Rough figures, taken from calculations and perturbed at random

Compound & Symmetry & Case & Theory & Remark & Result \\
\hline
zinc-blende GaAs & - & As substituting for Ga paired with interstitial H & approximate HSE06 & - & transition level above valence band (+1/-1) 0.89 eV \\
cubic In2O3 & - & interstitial O & approximate HSE06 & - & +1/0 level relative to the VBM 0.93 eV \\
4H-SiC & P63mc & nearest-neighbour pair of Sc at a site normally held by Si and the O_i defect & approximate HSE06 & - & complex binding energy, Sc_Si(-1) + O_i(-2) → Sc_Si–O_i(-3) 0.4 eV \\
cubic BN & - & C replacing a B atom paired with a C_B substitution & approximate HSE06 & - & +1/0 transition level relative to the CBM (downward) 1.8 eV \\
monoclinic ZrO2 & - & La substituting for Zr and Ti at a site normally held by Zr side by side & approximate HSE06 & - & binding energy of the pair in charge state -1 0.56 eV \\
α-quartz SiO2 & - & Al in place of one Si atom paired with Mg on the Si site & approximate HSE06 & the host may rearrange around Al_Si–Mg_Si(+1); the host may rearrange around Al_Si–Mg_Si(0) & energy of the +1/0 transition above the valence band top 0.96 eV \\
SiGe, ordered as zinc blende (the real alloy is random) & - & 1NN complex of an extra H atom between lattice sites with a vacant Ge site & approximate HSE06 & v_Ge–H_i(0) can rearrange into a lower defect; v_Ge–H_i(-1) can rearrange into a lower defect & 0/-1 transition level relative to the CBM (downward) 0.66 eV \\
Hf0.5Zr0.5O2 in hafnia's polar orthorhombic form, with Hf and Zr in alternate (001) planes & - & complex of a Mg_Hf substitution and a missing oxygen atom & approximate HSE06 & - & position of the -2/-4 level above the VBM 5.8 eV \\
polar orthorhombic HfO2 & - & In_i^+3 & approximate r2SCAN & r2SCAN's barrier changed by +0.53 eV from the smaller supercell to the larger, so it may not be converged in the cell's size & rate-limiting migration barrier (along [0 0 1]) 1.72 eV \\
alpha-Al2O3 & R-3c & Si replacing an Al atom beside C substituting for Al & approximate HSE06 & - & +1/0 thermodynamic level (from VBM) 4.57 eV \\
β-Ga2O3 & - & complex of C in place of one O atom and a C atom occupying an O site & approximate HSE06 & the host may rearrange around C_O(+2) & binding energy (attraction positive) for C_O(0) + C_O(+2) → C_O–C_O(+2) 3.68 eV \\
zinc-blende InP & F-43m & O on the P sublattice with a single In vacancy as its nearest neighbour & approximate HSE06 & O_P–v_In can rearrange into a lower defect & 0/-1 ionization level above the VBM 0.24 eV \\
wurtzite AlN & - & nitrogen vacancy beside sulfur at a nitrogen site & approximate HSE06 & S_N–v_N(+4) may not be converged & binding energy (positive if they attract) (Fermi level at the valence band's top) -0.74 eV \\
Y2O3 & Ia-3 & migration of interstitial Ag, bixbyite, charge +1 & approximate HSE06 & - & migration barrier (in all three dimensions) 0.36 eV \\
YF3 & - & W on interstitial sites in the +2 charge state, orthorhombic, unpaired electrons: 2 & approximate r2SCAN & - & activation energy for migration (along [0 1 0]) 2.04 eV \\
hafnon, HfSiO4 & - & Y in place of one Hf atom beside Si on the Hf site & approximate HSE06 & - & pair binding energy (Si_Hf(-1) + Y_Hf(-1) → Si_Hf–Y_Hf(-2)) -0.15 eV \\
SnO2 & - & S interstitial [+2], rutile & approximate r2SCAN & - & kinetic barrier to long-range diffusion (along [0 0 1]) 1.57 eV \\
wurtzite ZnO & - & Cr atom at an interstitial site, q = +3, unpaired electrons: 3 & approximate r2SCAN & - & migration energy (within the (0 0 1) plane) 1.16 eV \\
rhombohedral LaAlO3 & - & Hf substituting for Al adjacent to N occupying one O site & approximate HSE06 & - & binding energy (positive if they attract) (Hf_Al(+1) + N_O(+1) → Hf_Al–N_O(+2)) -0.13 eV \\
GaP & - & Sb in interstitial configuration [+1], zinc-blende & approximate r2SCAN & - & rate-limiting migration barrier (in all three dimensions) 1.38 eV \\
zinc-blende ZnSe & - & vacancy on the Se site paired with a Se vacancy & approximate HSE06 & - & binding energy of the pair in charge state 0 0.29 eV \\
ZrSiO4 & - & +3 state of interstitial Sb, zircon-type & approximate r2SCAN & - & energy barrier for diffusion (excluding formation) (along [0 0 1]) 1.21 eV \\
c-Si & - & Pt_Si-V_Si pair & approximate HSE06 & - & binding energy, neutral complex from neutral partners 2.53 eV \\
wurtzite GaN & P63mc & nearest-neighbour configuration of one Ga atom in an interstitial position and the Fe_Ga substitutional defect & approximate HSE06 & Fe_Ga–Ga_i(+1) has rearranged away from the named sites & binding energy in the neutral charge state 4.1 eV \\
Ge & Fd-3m & diffusing Ag interstitials with charge +1, diamond-cubic & approximate HSE06 & - & kinetic barrier to long-range diffusion (in all three dimensions) 0.63 eV \\
zinc-blende ZnS & F-43m & nearest-neighbour configuration of an empty Zn lattice site and Ag on the Zn sublattice & approximate HSE06 & the host may rearrange around Ag_Zn–v_Zn(0); Ag_Zn–v_Zn can rearrange into a lower defect & binding energy (positive if they attract) (between neutral defects) 0.63 eV \\
β-Si3N4 & - & B on the Si sublattice adjacent to the Al-on-Si substitution & approximate HSE06 & - & ε(-1/-2) − E_V 1.44 eV \\
CaF2 & Fm-3m & interstitial ruthenium diffusion, fluorite-type, charge +1, unpaired electrons: 3 & approximate r2SCAN & 1 of the search's elastic bands or relaxations gave no result, which could hide a lower path; r2SCAN's barrier changed by -0.36 eV from the smaller supercell to the larger, so it may not be converged in the cell's size & kinetic barrier to long-range diffusion (in all three dimensions) 2.44 eV \\
garnet Y3Al5O12 & - & C_O–V_O complex [0] & approximate r2SCAN & - & migration barrier (in all three dimensions) 3.06 eV \\
zinc-blende ZnTe & - & Te vacancy beside substitutional Cl on the Te sublattice & approximate HSE06 & the host may rearrange around Cl_Te–v_Te(-1); the host may rearrange around Cl_Te(-1); v_Te can rearrange into a lower defect & stabilization energy of the pair in Cl_Te(-1) + v_Te(0) → Cl_Te–v_Te(-1) 1.54 eV \\
cubic diamond (C) & - & O-on-C substitution in the first coordination shell of the Mg-on-C substitution & approximate HSE06 & - & binding energy of the complex formed via Mg_C(0) + O_C(+1) → Mg_C–O_C(+1) 4.59 eV \\